All results below come from a machine-learned surrogate that estimates what the named method would give; none is a calculation or measurement. Some random noise has been added.

With exchange and correlation described by ML-estimated r²SCAN, the best-site segregation energy (interface minus semiconductor interior) for aluminum at a site normally held by Si at the interface that Si(001) forms with Cd (remark: an idealized interface) is -1.0 eV.
ML-estimated r2SCAN+rVV10 predicts the relaxed work of adhesion for an overlayer of Au(111) on Ga2O3(11-20) (corundum structure) with 13.0 atoms/nm² of nitrogen at the buried interface (remark: this method failed a lab check: a work of adhesion's change between two substrates) to be 0.50 J m-2.
The ML-estimated r²SCAN value of the segregation energy (minimum dopant energy over interface sites minus its energy within the semiconductor) for the B_Si substitutional defect at the interface that Si(111) forms with WB2 (remark: an idealized interface) is -0.3 eV.
Our ML-estimated HSE06 estimate of the complex binding energy for neutral pair from neutral constituents (positive if bound) for the Cu(Mg)–Feᵢ pair in MgO (Fm-3m) is 6.1 eV.
ML-estimated HSE06 | Sb on O's site next to Ti on Be's site in wurtzite BeO (P63mc) | association energy (isolated defects minus complex) for neutral pair from neutral constituents | 4.33 eV
Using ML-estimated r²SCAN, we find that the impurity-modified work of separation for Sb(0001) in contact with NaCl(001) (rock salt structure) across an interface containing titanium impurities at 4.8e14 cm⁻² (remark: not checked against measurements) is about 0.3 J m-2.
Entry for a film of Ir(001) on ZnO(10-10) (wurtzite structure) with 6.0 oxygen atoms per square nanometre at the interface (remark: this method failed a lab check: a work of adhesion's change between two substrates): ML-estimated r2SCAN+rVV10 relaxed separation work (lower of the values for leaving the impurity on the film or on the substrate) = 1.1 J m-2.
